Surrogate-model predictions

Crystal & Space group & System & Method & Result \\
\hline
wurtzite GaN & - & complex of C in place of one N atom and Zr on the Ga site & ML-predicted HSE06 & E_B (neutral) 2.91 eV \\
monoclinic HfO2 & - & extra Ni atom between lattice sites in the first coordination shell of Li at an interstitial site & ML-HSE06 & energy released by the reaction Li_i(+1) + Ni_i(+3) → Li_i–Ni_i(+4) -0.56 eV \\
germanium & - & Mn_i-Ni_i pair & ML-estimated HSE06 & binding energy associated with Mn_i(+1) + Ni_i(0) → Mn_i–Ni_i(+1) 0.32 eV \\
zinc-blende GaAs & - & Se on the As sublattice next to O substituting for As & estimated HSE06 & charge-conserving binding energy for O_As(-1) + Se_As(+1) → O_As–Se_As(0) 0.71 eV \\
diamond cubic Si & Fd-3m & Ni at an interstitial site adjacent to an interstitial Si atom & ML-estimated HSE06 & binding energy associated with Ni_i(0) + Si_i(0) → Ni_i–Si_i(0) 0.79 eV \\
α-quartz SiO2 & - & Sr atom occupying a Si site beside Nb in place of one Si atom & estimated HSE06 & pair binding energy (Nb_Si(+1) + Sr_Si(0) → Nb_Si–Sr_Si(+1)) 1.39 eV \\
diamond & - & interstitial H next to interstitial N & estimated HSE06 & binding energy (positive if they attract) (H_i(+1) + N_i(0) → H_i–N_i(+1)) 2.8 eV \\
c-BN & - & C on N's site next to Hf on B's site & ML-estimated HSE06 & binding energy in the neutral charge state 4.86 eV \\
zinc-blende BAs & - & Sn_B-Cu_i pair & surrogate HSE06 & charge-neutral pair binding energy 0.88 eV \\
monoclinic ZrO2 & - & Ta at a Zr site next to an extra, interstitial Be atom & ML-HSE06 & binding energy associated with Ta_Zr(0) + Be_i(0) → Ta_Zr–Be_i(0) 0.3 eV \\
crystalline InGaZnO4, with Ga and Zn ordered in rows & - & first-neighbour pair formed by substitutional Al on the In site and a single Al atom replacing Zn & surrogate HSE06 & neutral binding energy -0.01 eV \\
SiGe, ordered as zinc blende (the real alloy is random) & - & Sn_Ge substitutional defect with an empty Ge lattice site as its nearest neighbour & ML-HSE06 & binding energy (positive if they attract) (Sn_Ge(0) + v_Ge(-1) → Sn_Ge–v_Ge(-1)) 0.44 eV \\
C-type Sc2O3 & - & 1NN complex of the Ca_Sc substitutional defect with an extra N atom between lattice sites & estimated HSE06 & binding energy (positive if they attract) (Ca_Sc(-1) + N_i(+2) → Ca_Sc–N_i(+1)) 0.97 eV \\
β-Ga2O3 & - & Sn_Ga substitution next to strontium on the gallium site & ML-HSE06 & binding energy (positive if they attract) (Sn_Ga(+1) + Sr_Ga(-1) → Sn_Ga–Sr_Ga(0)) 0.37 eV \\
wurtzite AlN & - & single K atom replacing Al directly beside a single Mn atom replacing Al & ML-predicted HSE06 & binding energy in the neutral charge state 1.29 eV \\
quartz-type GeO2 & - & complex of a nitrogen atom occupying an oxygen site and titanium substituting for germanium & ML-HSE06 & fixed-charge binding energy for N_O(+1) + Ti_Ge(0) → N_O–Ti_Ge(+1) 0.07 eV \\
HfZrO4 & Pc & first-neighbour pair formed by substitutional Ga on the Hf site and Mn at an interstitial site, an ordered alloy & ML-estimated HSE06 & charge-conserving binding energy for Ga_Hf(-1) + Mn_i(-1) → Ga_Hf–Mn_i(-2) 0.43 eV \\
zinc-blende CdTe & - & Cl_Te-Si_Cd complex & estimated HSE06 & pair binding energy for a Fermi level at the valence band's top -0.61 eV \\
rock-salt MgO & - & barium substituting for magnesium next to nitrogen substituting for oxygen & surrogate HSE06 & binding energy (positive if they attract) (Fermi level at the conduction band's bottom) -0.1 eV \\
bulk 2H-WS2 & - & nearest-neighbor pair of a K interstitial and a F atom occupying a S site & ML-estimated HSE06 & association energy for F_S(-1) + K_i(+1) → F_S–K_i(0) 0.86 eV \\
zinc-blende GaSb & - & B on Ga's site next to Cd on Ga's site & surrogate HSE06 & binding energy for all-neutral constituents 0.1 eV \\
wurtzite ZnO & P63mc & S_O substitutional defect with the N-on-O substitution as its nearest neighbour & estimated HSE06 & binding energy of the complex formed via N_O(+3) + S_O(0) → N_O–S_O(+3) 0.7 eV \\
2H-MoS$_{2}$ & - & Re dopant on a Mo site adjacent to an interstitial vanadium atom & ML-HSE06 hybrid DFT & binding energy (positive if bound) for Re$_{\mathrm{Mo}}^{1+}$ + vanadium$_{\mathrm{i}}^{2+}$ → (Re$_{\mathrm{Mo}}$–vanadium$_{\mathrm{i}}$)$^{3+}$ -0.83 eV \\
anatase TiO2 & - & single Fe atom replacing Ti with the Ga_Ti substitutional defect as its nearest neighbour & ML-predicted HSE06 & complex binding energy for total charge +1 0.36 eV \\